Q: What does ML-r2SCAN+rVV10 give for a-Hf0.74Lu0.23Nb0.03Ox (remark: a learned potential made the glass)?
A: The Young's modulus is 141 GPa.

Task: estimate the ML-r2SCAN result for a neutral vacancy on the rhodium sublattice in Cs2Rh3Se4 (space group #69) (rhodium-rich environment).
Answer: defect formation energy 1.06 eV

Q: What does ML-r2SCAN give for the (001) LiCoAs surface (space group #129)?
A: The work function is 2.87 eV.

Q: What does ML-r2SCAN give for the LaB6–CdZnTe2(110) interface?
A: The interface energy is 1.01 J/m².

Q: What does ML-TASK give for Y2GeS (space group I41/amd)?
A: The estimated band gap is 0.00 eV.

Task: estimate the ML-evGW0 result for Be2ZrGeP4 (space group #4).
Answer: estimated band gap 0.82 eV

Task: estimate the ML-r2SCAN and r2SCAN+rVV10 result for Rb2C6Te4Br2·2H2O (space group #14).
Answer: static permittivity 7.7

Q: What does ML-HSE06 + spin-orbit coupling give for the interface of InAsP (P fraction 0.125) with GaAs, (110) orientation, at the in-plane lattice constant of InAs0.8125P0.1875 (remark: this method failed a lab check)?
A: The hole barrier from the first layer into the second is -0.26 eV.

Q: What does ML-r2SCAN give for the (10-1) Ba2SmSbO6 surface (space group #14) (from the bulk band edges) (remark: 4f levels left out)?
A: The ionization energy is 5.93 eV.

Task: estimate the ML-PBEsol result for ScTa5Ru6 (space group #65).
Answer: phonon-limited resistivity at 300 K 45.4 μΩ cm

Q: What does ML-r2SCAN give for Mg4FeO5F6 (space group #20)?
A: The mean electron mass is 14.6 m_e.

Task: estimate the ML-r2SCAN with HSE06 band edges result for the NiB–InAlP2(001) interface (remark: this method failed a lab check).
Answer: electron barrier 1.14 eV

Task: estimate the ML-HSE06 result for Si on Al's site in Ba2GaAlSe5 (space group Cmc21) (remark: further charges may be stable).
Answer: transition level above valence band (0/-1) 1.45 eV

Q: What does ML-HSE06 give for MgMnP2O7 (space group #5)?
A: The estimated band gap is 5.67 eV.

Task: estimate the ML-r2SCAN result for BaPb2 (space group #164).
Answer: estimated band gap 0.00 eV

Task: estimate the ML-r2SCAN+D4 result for a neutral vacancy on the selenium sublattice in La3SbSe6 (space group #11) (selenium-rich environment).
Answer: defect formation energy 2.03 eV

Q: What does ML-r2SCAN+D3 give for amorphous As25Ge10Ga32Te25Se8 (remark: a learned potential made the glass)?
A: The formation energy is -0.21 eV/atom.

Task: estimate the ML-r2SCAN+rVV10 with HSE06 band edges result for AlF3(01-12) covered by BaO(100).
Answer: valence offset (film less substrate) 7.04 eV

Task: estimate the ML-r2SCAN+rVV10 with HSE06 band edges result for LaOBr(001) covered by Ca3SnO(110).
Answer: valence offset (film less substrate) 4.99 eV

Q: What does ML-HSE06 + spin-orbit coupling give for the interface of InGaP (In fraction 0.9375) with CdS, (001) orientation, at the in-plane lattice constant of ZnTe (remark: this method failed a lab check)?
A: The hole barrier from the first layer into the second is 0.88 eV.

Q: What does ML-r2SCAN+rVV10 give for CaGa2Cl8 (space group #146)?
A: The mean electron mass is 0.62 m_e.

Q: What does ML-r2SCAN with HSE06 band edges give for an antimony substitutional on germanium in Ge2ON2 (space group #36) (remark: further charges may be stable)?
A: The transition level above valence band (+1/0) is 3.32 eV.

Task: estimate the ML-r2SCAN with hybrid band edges result for a Si channel with an amorphous Al0.7Nd0.3O1.5 dielectric (remark: a learned potential made the glass; this method failed a lab check; 4f levels left out).
Answer: electron barrier 1.76 eV

Task: estimate the ML-r2SCAN result for Cs2UO2Br4 (space group #14).
Answer: shear modulus 5.6 GPa